{"formula": "fcc Al(111)/cubic NiAl(110) junction", "xc": "ML-r²SCAN+rVV10", "remark": "this method failed a lab check", "interface separation energy [J/m2]": 2.57}
{"formula": "triclinic Ge3O8Sr2", "sg": "P-1, no. 2", "xc": "ML-r²SCAN", "high-frequency dielectric constant ε_∞ (r2SCAN)": 3.08}
{"formula": "TiZr9In2", "sg": "Amm2", "case": "(100) surface", "xc": "ML-RPBE", "ΔE_CO* (RPBE) [eV]": -3.12}
{"formula": "amorphous Hf71Fe29 oxynitride with 22% N", "xc": "ML-r²SCAN with HSE06's shift", "remark": "a learned potential made the glass; this method failed a lab check", "predicted Tauc bandgap E_g [eV]": 3.52}
{"formula": "In0.4375Ga0.5625As0.6875P0.3125/InxGa1−xAs (x = 0.5) interface (substrate: GaAs(110))", "xc": "ML-HSE06 + SOC", "remark": "this method failed a lab check", "conduction-band offset (In0.5Ga0.5As minus In0.4375Ga0.5625As0.6875P0.3125) [eV]": -0.17}
{"formula": "(SiO2)0.758(Al2O3)0.18(P2O5)0.062 glass", "xc": "ML-r²SCAN+rVV10", "remark": "a learned potential made the glass", "mass per unit volume [g/cm³]": 2.35}
{"formula": "P42/mnm GeO2(101) on P-3m1 TiSe2(0001)", "xc": "ML-r²SCAN+rVV10", "remark": "this method failed a lab check", "interface separation energy [J/m2]": 0.33}
{"formula": "Ni(111) on Si-ended La2SiO5(010) (X1 oxyorthosilicate structure)", "xc": "ML-r²SCAN+rVV10 with HSE06 band edges", "φ_Bn [eV]": 2.36}
{"formula": "trigonal Fr2Ga2O7Sb2", "sg": "P-3m1, no. 164", "xc": "ML-r²SCAN", "electron band mass [m₀]": 0.85}
{"formula": "As37Te45Se18 glass", "xc": "ML-r²SCAN+rVV10", "remark": "a learned potential made the glass", "ΔE_form [eV/atom]": 0.08}
{"formula": "Sc2Pt in contact with GaSb(110)", "xc": "ML-r²SCAN", "interfacial energy γ [J/m2]": -0.09}
{"formula": "rhombohedral AgBa8F4Na3O8", "sg": "R-3m, no. 166", "xc": "ML-r²SCAN", "electron band mass [m₀]": 1.06}
{"formula": "triclinic Fe3Mn3O14PtY2", "sg": "P1, no. 1", "xc": "ML-r²SCAN+U", "electron band mass [m₀]": 2.9}
{"formula": "tetragonal CoN2P", "sg": "I-42d, no. 122", "xc": "ML-r²SCAN", "direction-averaged phonon thermal conductivity of the isotopically pure crystal at 300 K from the Boltzmann transport equation with r2SCAN [W/m-K]": 43}
{"formula": "tetragonal ordered Si0.8Ge1.2Ni3S2", "sg": "P4/mmm, no. 123", "case": "neutral Ge vacancy, Ge-rich", "xc": "ML-r²SCAN", "defect formation enthalpy ΔH_f [eV]": 0.77}
{"formula": "CoMnP2O7", "sg": "P1", "case": "temperature: 300", "xc": "ML-r²SCAN+rVV10", "direction-averaged phonon thermal conductivity of the isotopically pure crystal at 300 K from the Boltzmann transport equation with r2SCAN [W/m-K]": 1.90}
{"formula": "triclinic KMn3S4W", "sg": "P1, no. 1", "xc": "ML-r²SCAN", "G-modulus [GPa]": 13.8}
{"formula": "I4/mmm BaO2(001) on Pbca ZnAs(100)", "xc": "ML-r²SCAN+rVV10 with HSE06 band edges", "valence-band offset (BaO2 minus ZnAs) [eV]": -1.12}
{"formula": "monoclinic CaK3Mg2O18V5", "sg": "P2/c, no. 13", "xc": "ML-r²SCAN", "hole effective mass m_h* [m₀]": 11.4}
{"formula": "rhombohedral KLaO2(10-14) with a tetragonal MgF2(100) overlayer", "xc": "ML-r²SCAN+rVV10 with HSE06 band edges", "valence-band offset (MgF2 minus KLaO2) [eV]": -5.15}
{"formula": "HfTiO4", "sg": "I-4m2", "case": "(110) surface", "xc": "an ML model of the study of adsorption in HSE06 (starting from r²SCAN+rVV10's structures)", "H adsorption energy (HSE06) [eV]": 0.26}
{"formula": "ZnxCd1−xSe (x = 0.25)/ZnxMg1−xSe (x = 0.125) interface (substrate: MgS0.3125Se0.6875(001))", "xc": "ML-HSE06 + SOC", "remark": "this method failed a lab check", "valence-band offset (Zn0.25Cd0.75Se minus Zn0.125Mg0.875Se) [eV]": 0.80}
{"formula": "tetragonal InSn3", "sg": "P-4m2, no. 115", "xc": "ML-r²SCAN", "resistivity ρ at 300 K [μΩ cm]": 23.7}
{"formula": "orthorhombic F2O3WZn", "sg": "Cmcm, no. 63", "case": "Ti dopant on a Zn site, in the growth that favours it most", "xc": "ML-r²SCAN with HSE06 band edges", "remark": "further charges may be stable", "energy of defect formation with the Fermi level at the gap centre [eV]": -1.87}
{"formula": "PdGa in contact with 3C-SiC(110)", "xc": "ML-r²SCAN with HSE06 band edges", "remark": "this method failed a lab check", "φ_Bn [eV]": 0.76}
{"formula": "CuFe3O4", "sg": "R3m", "case": "(11-20) surface", "xc": "ML-r²SCAN", "ionisation energy [eV]": 4.40}
{"formula": "orthorhombic CaCsSiTe3(110)", "sg": "Pmn2_1, no. 31", "case": "from the bulk band edges", "xc": "ML-HSE06", "ionisation energy [eV]": 4.71}
{"formula": "monoclinic AcAgBi2", "sg": "P2_1/m, no. 11", "xc": "ML-r²SCAN+rVV10", "ΔE_f [eV/atom]": -0.66}
{"formula": "(TiO2)0.39(HfO2)0.37(ZrO2)0.24 glass", "xc": "ML-r²SCAN", "remark": "a learned potential made the glass", "static dielectric constant": 23.6}
{"formula": "Sr3CoO6", "sg": "P21/c", "xc": "ML-HSE06", "optical dielectric constant": 6.36}
{"formula": "Mo2B in contact with SiGe(110)", "xc": "ML-r²SCAN with HSE06 band edges", "remark": "this method failed a lab check", "φ_Bn [eV]": 0.61}
{"formula": "orthorhombic Ag3Rh(012)", "sg": "Pmmn, no. 59", "xc": "ML-r²SCAN", "E_vac − E_F [eV]": 4.57}